According to ML-r²SCAN+rVV10, the (100) surface plane of S$_{3}$O$_{9}$ (space group Pna2$_{1}$) has a surface formation energy of 0.12 J/m^2. At the ML-HSE06 level, a (100) slab of Mn(CO₃)(SO₄) (space group P2₁/m) (from the bulk band edges) shows an E$_{vac}$ − E$_{VBM}$ of 9.55 eV. According to ML-r²SCAN+rVV10 with HSE06 band edges, CuAu(101) on LaOBr(001) (matlockite type) has an n-type Schottky barrier of 1.77 eV. At the ML-r2SCAN level, NiAg$_{2}$F$_{4}$ (space group Pbam) shows an E$_{form}$ of -1.64 eV/atom.